ML estimates for real and hypothetical materials.

ML-r²SCAN with HSE06 band edges run on SrZnF4 [I41/a], O on F's site (remark: further charges may be stable) finished: (0/-) level relative to the valence band maximum = 3.63 eV